These calculated values have been blurred a little, so none is exact

Compound & Symmetry & System & Theory & Remark & Result \\
\hline
α-Al2O3 & - & Ge at an Al site next to a V_O vacancy & approximate HSE06 & Ge_Al–v_O can rearrange into a lower defect & location of ε(+3/+1) above the valence band edge 2.23 eV \\
α-quartz SiO2 & P3221 & F on O's site next to a vacancy of O & approximate HSE06 & F_O–v_O(+3) may not be converged & +3/+1 level, VBM-referenced 1.86 eV \\
β-Ga2O3 & C2/m & Zn at a Ga site beside Fe replacing a Ga atom & approximate HSE06 & - & transition level above valence band (0/-1) 1.38 eV \\
wurtzite GaN & P63mc & Be_Ga-Ca_Ga complex & approximate HSE06 & - & E(-1/-2) − E_VBM 1 eV \\